ML estimates for known or invented materials (not calculations).

According to ML-r2SCAN+rVV10, amorphous Y0.65Sc0.31Al0.04O0.6N0.6 (remark: a learned potential made the glass) has a ΔE_form of -2.7 eV atom⁻¹. According to ML-r²SCAN, CuGaLa2Ca3 (space group P2/m) has a modulus of rigidity of 16 GPa. According to ML-r²SCAN, the PdCu3–InAlP2 (001) interface has an energy per unit interface area of 0.6 J m-2. At the ML-r²SCAN level, Al3Ga3Pt10 (space group Pm) shows an estimated band gap Eg of 0.0 eV. At the ML-r²SCAN level, Hf2Na2O5 (space group P2_1/c) (remark: without LO-TO splitting) shows a highest phonon wavenumber at q = 0 (without LO–TO splitting) of 789 cm-1. According to ML-r2SCAN+rVV10, CdHf3H2S7I6F2 (space group P1) has a hole mass of 2.2 m0. According to ML-r²SCAN, amorphous Al51Si30La19 oxynitride with 34% N (remark: a learned potential made the glass) has an energy of formation per atom of -2.5 eV atom⁻¹. At the ML-r2SCAN+U level, W2Y2O9 (space group P3_2) shows an optical permittivity ε_opt of 4.5.